Surrogate-model predictions

monoclinic HfO2 in P21/c, La replacing a Hf atom paired with an extra, interstitial N atom by ML-HSE06 → pair binding energy (La_Hf(-1) + N_i(+1) → La_Hf–N_i(0)) 0.78 eV
Mo, N_Mo-V_Mo pair, bcc by surrogate r2SCAN → energy barrier for diffusion (excluding formation) 1.49 eV
monoclinic ZrO2, Co interstitial adjacent to interstitial F by surrogate HSE06 → binding energy (positive if they attract) (Co_i(+1) + F_i(-1) → Co_i–F_i(0)) 0.5 eV
C in Fd-3m, H interstitial in the first coordination shell of F occupying one C site by surrogate HSE06 → binding energy (positive if they attract) (F_C(-1) + H_i(0) → F_C–H_i(-1)) 4.1 eV
corundum (Al2O3), sodium interstitial beside interstitial hydrogen by ML-predicted HSE06 (remark: shallow levels aren't counted) → transition level above valence band (0/-2) 8.07 eV
diamond cubic Si, beryllium substituting for silicon paired with substitutional antimony on the silicon sublattice by surrogate HSE06 → binding energy (positive if they attract) (Fermi level at the conduction band's bottom) 1.14 eV
AlN in P63mc, Mn migration by the interstitial mechanism, wurtzite, charge 0 by estimated HSE06 → migration barrier 1.16 eV
monoclinic Ga2O3, B_Ga-N_O pair by ML-predicted HSE06 (remark: shallow levels aren't counted) → energy of the +2/+1 transition above the valence band top 1.51 eV